Predictions of a model fitted to DFT for materials that may not exist (not calculations):

- monoclinic MnO6TeZn2 [C2/c, #15]: ML-r²SCAN+U magnetic moment 0.00 Bohr magnetons per atom
- Nd2Co2Al [Immm]: ML-r2SCAN (remark: 4f moments left out) magnetic moment 0.00 Bohr magnetons per atom
- orthorhombic LaAu3Zn intermetallic [Pnma, #62]: ML-r2SCAN magnetic moment 0.00 Bohr magnetons per atom
- orthorhombic O6RbRhSrTi [Fdd2, #43]: ML-r2SCAN magnetic moment 0.13 Bohr magnetons per atom